Predictions of a model fitted to DFT for possibly hypothetical materials (not simulated directly)

When Mn4In3 (R-3m) is calculated with ML-PBEsol with spin–orbit coupling, the resistivity ρ at 300 K is 68 uOhm cm.